1. LaGa2Sn2 (Cmcm, orthorhombic): ML-r²SCAN N(E_F) with SOC 0.437 per eV per atom
2. CaY2HfFe2As6O24 (Cm, monoclinic): ML-r²SCAN magnetic moment per atom 0.000 μ_B/atom
3. Mg13ZrTiIn3Tc (Im-3, cubic): ML-r²SCAN elastic anisotropy (universal index) 0.30
4. Sr2ZrMoO6 (I4/mmm, tetragonal): ML-r2SCAN+U bulk modulus −V(∂P/∂V) 170 GPa
5. Na2CdO4 (I4_1/amd, tetragonal), 300 K: ML-r²SCAN Γ_4ph as a percentage of Γ_total for heat-carrying phonons 15.4
6. Sc3AgMo6P3Se9 (Cmm2, orthorhombic): ML-r²SCAN mass density 6.26 g/cm3
7. K3CuSe2 (R-3c, rhombohedral): ML-r2SCAN+rVV10 mass density 2.81 g/cm3
8. Sc2Ru5GaB2 (P4/mbm): ML-r²SCAN lowest plasmon excitation energy 16.9 eV
9. AgCdGaTe3 (Cm): ML-HSE estimated SOC-corrected minimum direct gap 0.62 eV
10. BaMg2BiAs (P3m1): ML-r2SCAN+rVV10 and r2SCAN max. piezo charge constant d (shear mode) 1.39 pC/N
11. Zr(HPO3)2 (R3m): ML-r2SCAN+rVV10 shifted to the HSE06 gap Δn at 589 nm 0.051
12. CsSrBiS3 (P2_1/c, monoclinic): ML-r2SCAN+rVV10 and HSE06 maximum IR mode intensity 464 km/mol
13. C4H10BrN (Pnma): ML-r2SCAN+rVV10 shifted to the HSE06 gap estimated E_onset − E_g 0.082 eV
14. Cs4SrMgSnO6 (I4_1/a, tetragonal): ML-r²SCAN bulk-to-shear modulus ratio 2.42
15. SrMg14Ni4Mo6O34 (Cc, monoclinic): ML-r2SCAN+U shifted to the HSE06 gap ν_d 13.1
16. RbLi2InBr6 (R-3, rhombohedral): ML-r2SCAN+rVV10 cohesion energy 3.04 eV/atom